| Formula | Space group | System | Functional | Remark | Result |
|---|---|---|---|---|---|
| Y(10-10)/1L-WSSe (Se side down) contact | - | - | ML-r²SCAN+rVV10 with HSE06 band edges | this method failed a lab check | electron barrier 0.72 eV |
| Ag2HfO3 | Cmcm, orthorhombic | - | ML-DFT (r2SCAN) | - | static dielectric constant 11.9 |
| Pnma TiB(101)/P-3m1 SrZn2As2(10-11) interface | - | - | ML-r²SCAN+rVV10 with HSE06 band edges | this method failed a lab check | electron barrier 0.36 eV |
| LuHf4Nb2S11 | P2/m, monoclinic | - | ML-r²SCAN+rVV10 | - | shear modulus 44.0 GPa |
| W4SiS8F3 | R3m, rhombohedral | - | ML-vdW-DF3-opt2 | - | formation energy -1.20 eV/atom |
| AgMg(110) on BaF2(110) (fluorite structure) | - | - | ML-r²SCAN+rVV10 | this method failed a lab check | work of separation 0.56 J/m² |
| Ca(001) on LiTaO3(10−10) (lithium niobate structure) | - | - | ML-r²SCAN+rVV10 with HSE06 band edges | - | electron barrier 0.38 eV |
| Cd2MgO3 | Imm2, orthorhombic | (110) facet, from the bulk band edges | ML-DFT (r2SCAN) | - | ionization potential 5.80 eV |
| amorphous Ga37Te50Se13 | - | - | an ML model of a learned potential | - | density 5.01 g/cm³ |
| Ag2CaTe2Se | Cc, monoclinic | (101) facet | ML-r²SCAN+rVV10 | - | ionization potential 5.04 eV |
| Hf4V6BeAl | P-3m1 | - | ML-DFT (r2SCAN) | - | resistivity at 300 K 151 μΩ cm |
| Sc2TeI4 | Im-3m | - | ML-r²SCAN+rVV10 | - | hole mass 0.83 m_e |
| NiRh6Ir | C2/m, monoclinic | - | ML-DFT (r2SCAN) | - | estimated band gap 0.00 eV |
| Ge2Bi2Se5 | P42/m, tetragonal | V(Se) defect, at the chemical potential limit most favorable to the defect | ML-r²SCAN+rVV10 with HSE06 band edges | further charges may be stable | formation energy with Fermi level in mid gap 1.17 eV |
| Ta(110) on SrMoO4(001) (scheelite structure) | - | - | ML-r²SCAN+rVV10 with HSE06 band edges | - | electron barrier 0.71 eV |
| IrPt3Rh2 | P1 | - | ML-DFT (r2SCAN) | - | formation energy 0.01 eV/atom |
| a-Nd0.6Al0.4O1.5/InGaSb2 interface | - | - | ML-r²SCAN with hybrid band edges | a learned potential made the glass; this method failed a lab check; 4f levels left out | electron barrier 2.95 eV |
| GdSiO | R-3m, rhombohedral | - | ML-DFT (r2SCAN) | - | electronic permittivity 9.6 |
| Sr5Si3/GaN(000-1) contact | - | - | ML-DFT (r2SCAN) | - | interface energy 0.84 J/m² |
| Sn(100)/1L-BiOI contact | - | - | ML-r²SCAN+rVV10 | - | unrelaxed work of separation 0.30 J/m² |
| Dion–Jacobson layered perovskite RbLaNb2O7 | P4/mmm, tetragonal | - | ML-hybrid DFT (HSE06) | - | electronic permittivity 3.95 |
| amorphous Ti0.78Mg0.22O0.661N0.746 | - | - | ML-r²SCAN+rVV10 | a learned potential made the glass | formation energy -2.27 eV/atom |
| P-3m1 La2O3(0001) on C2/c BiVO4(11-1), fit 2 | - | - | ML-r²SCAN+rVV10 with HSE06 band edges | - | valence offset (film less substrate) 0.01 eV |
| GaOCl | P213 | - | ML-DFT (r2SCAN) | - | electronic permittivity by r2SCAN 3.09 |